# A fitted model's guesses for known or invented materials

Q: What does ML-r2SCAN+rVV10 give for monolayer WSi2N4 on Ti2CCl2?
A: The work of adhesion W_adh for rigid separation is 0.29 J/m².